Surrogate-model predictions

- HfO2 (space group Pca21), W_Hf–Re_Hf: ML-estimated HSE pairing energy (energy released on pairing) for (Re_Hf–W_Hf)′′ formed from Re_Hf′ + W_Hf′ 0.4 eV